We used a machine-learned model to estimate what the named method would give for every value below; these are not calculations or measurements. Some random noise has been added.

If you need the segregation energy (best interface site versus semiconductor bulk, negative values favour pile-up) for a-Ga₀.₉Al₀.₁O₁.₅ on Si(001) with the Fe_i defect at the interface (remark: an idealized interface; a learned potential made the glass), ML-predicted r2SCAN gives about -0.2 eV.
The table lists the ML-predicted r2SCAN interfacial segregation energy (energy at the preferred interface site, taking the semiconductor interior as zero) for the Be_Si substitutional defect where ZrSi₂ meets Si(110) (remark: an idealized interface) as about -1.2 eV.
The interfacial segregation energy that ML-predicted r2SCAN assigns to nitrogen at a site normally held by Si at an interface site in the Nb₂Se/Si(001) stack (remark: an idealized interface) is -2.3 eV.
The segregation energy (energy change on moving the dopant from inside the semiconductor to its most stable interface site) obtained with ML-predicted r2SCAN for an interface between Mo₃Ga and Si(110) containing interstitial boron (remark: an idealized interface) is about -3.64 eV.
For the segregation energy (energy change on moving the dopant from inside the semiconductor to its most stable interface site) for carbon at a site normally held by Si at the buried interface of Pd (fcc)-covered Si(110) (remark: an idealized interface), the ML-predicted r2SCAN value is -1.2 eV.
